ML estimates for known or invented materials (not calculations):

Calculations on NbGa₃(001) [I4/mmm] deposited on InNbO₄(110) [P2/c], coincidence cell 2 with ML-r2SCAN+rVV10 with HSE06 band edges (remark: this method failed a lab check) yield an electron barrier of 1.06 eV.
With ML-r2SCAN+rVV10 with HSE06 band edges, we obtain for ZrTe₅(021) [Cmcm] deposited on SnO₂(101) [P4₂/mnm], coincidence cell 3 (remark: this method failed a lab check) an electron barrier of -0.16 eV.
With ML-r2SCAN+rVV10 with HSE06 band edges, we obtain for Ti₃Al(0001) [P6₃/mmc] deposited on Zn₂SiO₄(213̄1) [R3̄] (remark: this method failed a lab check) an electron barrier of 0.66 eV.
Calculations on MnAl(001) [P4/mmm] deposited on ZnGeAs₂(100) [I4̄2d] with ML-r2SCAN+rVV10 with HSE06 band edges (remark: this method failed a lab check) yield an electron barrier of 0.72 eV.
Calculations on V₂C(111) [Pbcn] deposited on CdTe(100) [F4̄3m] with ML-r2SCAN+rVV10 with HSE06 band edges (remark: this method failed a lab check) yield an electron barrier of 0.17 eV.
With ML-r2SCAN+rVV10 with HSE06 band edges, we obtain for Fm-3m Au(110) on F-43m BP(110), fit 2 (remark: this method failed a lab check) an electron barrier of 1.26 eV.
Calculations on FeCo(110) [Pm3̄m] deposited on PbBi₂S₄(001) [Pnma] with ML-r2SCAN+rVV10 with HSE06 band edges (remark: this method failed a lab check) yield an electron barrier of -0.24 eV.
With ML-r2SCAN+rVV10 with HSE06 band edges, we obtain for TbMg(100) [Pm3̄m] deposited on Nd₂S₃(100) [Pnma] (remark: this method failed a lab check; 4f levels left out) an electron barrier of -0.53 eV.
Calculations on Fm-3m La(100) on P63/mmc MoS2(0001) with ML-r2SCAN+rVV10 with HSE06 band edges (remark: this method failed a lab check) yield an electron barrier of 0.51 eV.
With ML-r2SCAN+rVV10 with HSE06 band edges, we obtain for Pnma TiSi(110) on P41212 SiO2(001) (remark: this method failed a lab check) an electron barrier of 3.11 eV.
Calculations on Pt(111) [Fm3̄m] deposited on MgO(100) [Fm3̄m], coincidence cell 2 with ML-r2SCAN+rVV10 with HSE06 band edges (remark: this method failed a lab check) yield an electron barrier of 4.36 eV.
With ML-r2SCAN+rVV10 with HSE06 band edges, we obtain for MoP(101̄0) [P6̄m2] deposited on ZnAl₂S₄(100) [Fd3̄m] (remark: this method failed a lab check) an electron barrier of 1.05 eV.
With ML-r2SCAN+rVV10 with HSE06 band edges, we obtain for Nb₅Si₃(110) [I4/mcm] deposited on SrMoO₄(001) [I4₁/a] (remark: this method failed a lab check) an electron barrier of 0.55 eV.
With ML-r2SCAN+rVV10 with HSE06 band edges, we obtain for HfIr₃(110) [Pm3̄m] deposited on ScAlO₃(101̄4) [R3̄c] (remark: this method failed a lab check) an electron barrier of 2.48 eV.
Calculations on NbAu₂(101̄0) [P6/mmm] deposited on AlGaN₂(010) [Pmc2₁] [wurtzite (10-10)] with ML-r2SCAN+rVV10 with HSE06 band edges (remark: this method failed a lab check) yield an electron barrier of 1.81 eV.
Calculations on Cr₂AlC(0001) [P6₃/mmc] deposited on Ca₃SiO(110) [Pnma] with ML-r2SCAN+rVV10 with HSE06 band edges (remark: this method failed a lab check) yield an electron barrier of 0.78 eV.